Machine-learning estimates, not calculations

{"compound": "monoclinic ZrO2", "system": "interstitial Na as a nearest neighbour of W at a site normally held by Zr", "method": "surrogate HSE06", "pair binding energy for a Fermi level at the host's own trapped hole's level [eV]": -0.11}